compound  functional  remark  formation energy [eV/atom]
amorphous GeSbPTe (atomic ratio Ge:Sb:P:Te = 41:4:22:33)  ML-r2SCAN+rVV10  a learned potential made the glass  0.1
amorphous CoSiB (atomic ratio Co:Si:B = 26:64:10, density 2.537 g/cm³)  ML-r2SCAN+rVV10  a learned potential made the glass  0.1
a-(CaO)₀.₇₃₈(HfO₂)₀.₁₉₃(K₂O)₀.₀₇  ML-r2SCAN+rVV10  a learned potential made the glass  -3.1
amorphous Hf67Ti13Nb11Ta9 oxide  ML-r2SCAN+rVV10  a learned potential made the glass  -3.5